| formula | space group | functional | RMS Fermi velocity [×10⁵ m/s] |
|---|---|---|---|
| Y2RhBi | P21/m | ML-DFT-r2SCAN | 3.7 |